crystal	symmetry	method	I<sub>IR</sub> of the strongest band [km/mol]
CdAg<sub>2</sub>SiSe<sub>2</sub>S<sub>2</sub>	#42	ML-r²SCAN	611
Zr<sub>4</sub>Rb<sub>2</sub>As<sub>3</sub>P<sub>3</sub>O<sub>24</sub>	#55	ML-r²SCAN	4971